Machine-learning estimates, not calculations

According to ML-estimated r2SCAN+rVV10, palmierite-type Ba3P2O8(0001) on top of trigonal MgBr2(0001) has an interface separation energy of 0.22 J/m2.
According to ML-estimated r2SCAN+rVV10, hexagonal CuS(0001) on top of hexagonal Hf2S(10-10) has an interface separation energy of 2.33 J/m2.
At the ML-estimated r2SCAN+rVV10 level, TiN(001) on top of Ti2N(110) (remark: this method has passed no lab check, and failed one on pairs that react) shows a work of interfacial separation per unit area of 2.17 J/m2.
According to ML-estimated r2SCAN+rVV10, Pm-3m YZn(111) on Fd-3m LaPt2(111) has an interface separation energy of 2.68 J/m2.
At the ML-estimated r2SCAN+rVV10 level, P21/c SrNb2O6(010) on F-43m GaP(110) shows an interface separation energy of 0.49 J/m2.
At the ML-estimated r2SCAN+rVV10 level, orthorhombic AuSn4(010) on top of rhombohedral Ti5Al2C3(0001) shows an interface separation energy of 3.39 J/m2.
At the ML-estimated r2SCAN+rVV10 level, trigonal Sc2C(0001) on top of hexagonal MoN(10-10) shows an interface separation energy of 3.84 J/m2.
According to ML-estimated r2SCAN+rVV10, Cd(0001) on top of TiAl-terminated Ti3AlN(001) (remark: this method has passed no lab check, and failed one on pairs that react) has a work of interfacial separation per unit area of 1.72 J/m2.